| formula | space group | case | functional | surface energy [J/m2] |
|---|---|---|---|---|
| TiWN2 | Pmmn | (010) surface | ML-r2SCAN+rVV10 | 3.03 |